{"formula": "Al₂PtPd", "sg": "P2₁", "xc": "ML-r2SCAN meta-GGA", "R at the reflectance dip [%]": 43}
{"formula": "MgNi2Sn", "sg": "P63/mmc", "xc": "ML-r2SCAN meta-GGA", "imaginary part of the interband dielectric function at 1.5 eV": 14}